Surrogate-model predictions

Within ML-r²SCAN+rVV10, the Ni3S2 (10-11) [R32]/RbNdS2 (10-11) [R-3m] interface (remark: this method failed a lab check: work of separation) is found to have an ideal work of separation of 0.52 J m-2.

the Mo2N (100) [I41/amd]/Ni2In3 (10-10) [P-3m1] interface was studied in ML-r²SCAN+rVV10, where its ideal work of separation equals 2.63 J m-2.

Fm-3m Al(110) on Pnnm RuSb2(110) was studied in ML-r²SCAN+rVV10 (remark: this method failed a lab check: work of separation), where its ideal work of separation equals 1.47 J m-2.

Within ML-r²SCAN+rVV10, the Y4C5 (100) [Pbam]/SrS2 (100) [I4/mcm] interface (remark: this method failed a lab check: work of separation) is found to have an ideal work of separation of 1.91 J m-2.

Within ML-r²SCAN+rVV10, the ThNi2 (10-11) [P6/mmm]/Pd3Te2 (110) [Cmcm] interface is found to have an ideal work of separation of 2.74 J m-2.

Within ML-r²SCAN+rVV10, the Mo3Al2C (110) [P4132]/Ni (110) [Fm-3m] interface is found to have an ideal work of separation of 4.53 J m-2.

Pnma Sb2S3(100) on Fm-3m SnTe(110) was studied in ML-r²SCAN+rVV10, where its ideal work of separation equals 0.28 J m-2.

Pm-3n Nb3Te(111) on Pm-3m AuZn(111) was studied in ML-r²SCAN+rVV10, where its ideal work of separation equals 3.61 J m-2.

Within ML-r²SCAN+rVV10, the TiSi2 (010) [Fddd]/KSmS2 (0001) [R-3m] interface (remark: this method failed a lab check: work of separation) is found to have an ideal work of separation of 0.3 J m-2.

Within ML-r²SCAN+rVV10, the YGe (001) [Cmcm]/Cs2S3 (110) [Cmc21] interface (remark: this method failed a lab check: work of separation) is found to have an ideal work of separation of 0.94 J m-2.

Within ML-r²SCAN+rVV10, the Li (110) [Im-3m]/RbBr (100) [Fm-3m] interface (remark: this method failed a lab check: work of separation) is found to have an ideal work of separation of 0.24 J m-2.

Cmcm TaB(010) on Pca21 ZrO2(100) was studied in ML-r²SCAN+rVV10 (remark: this method failed a lab check: work of separation), where its ideal work of separation equals 2.95 J m-2.

TiN(001) on PtCoO2(01−12) (delafossite structure) was studied in ML-r²SCAN+rVV10 (remark: this method has passed no lab check, and failed one on pairs that react), where its ideal work of separation equals 1.99 J m-2.

the Ag (100) [Fm-3m]/BaF2 (110) [Fm-3m] interface was studied in ML-r²SCAN+rVV10 (remark: this method failed a lab check: work of separation), where its ideal work of separation equals 0.35 J m-2.

Within ML-r²SCAN+rVV10, Cmcm Gd3NbO7(010) on P-4m2 Si3Ge(110) [diamond structure (100)] is found to have an ideal work of separation of 1.13 J m-2.

Within ML-r²SCAN+rVV10, the SrMg (111) [Pm-3m]/Ca (111) [Fm-3m] interface is found to have an ideal work of separation of 1.08 J m-2.

Within ML-r²SCAN+rVV10, the MoP (10-10) [P-6m2]/CoGa3 (001) [P42/mnm] interface is found to have an ideal work of separation of 2.87 J m-2.

Pm-3m NbRh3(110) on Fm-3m ZrN(100) was studied in ML-r²SCAN+rVV10, where its ideal work of separation equals 3.26 J m-2.

Within ML-r²SCAN+rVV10, the WTe2 (001) [Pmn21]/NaBr (100) [Fm-3m] interface (remark: this method failed a lab check: work of separation) is found to have an ideal work of separation of 0.21 J m-2.

Within ML-r²SCAN+rVV10, the Ni3Sn4 (001) [C2/m]/In4Se3 (010) [Pnnm] interface (remark: this method failed a lab check: work of separation) is found to have an ideal work of separation of 0.69 J m-2.

Within ML-r²SCAN+rVV10, the W (110) [Pm-3n]/ZnO2H2 (001) [P212121] interface (remark: this method failed a lab check: work of separation) is found to have an ideal work of separation of 2.1 J m-2.

Within ML-r²SCAN+rVV10, the LuPd (100) [Pm-3m]/V3Ge (100) [Pm-3n] interface is found to have an ideal work of separation of 3.44 J m-2.

Within ML-r²SCAN+rVV10, the Y2BiO2 (103) [I4/mmm]/AuZn (110) [Pm-3m] interface is found to have an ideal work of separation of 1.33 J m-2.

the CuAu (001) [P4/mmm]/Co (10-10) [P63/mmc] interface was studied in ML-r²SCAN+rVV10, where its ideal work of separation equals 3.32 J m-2.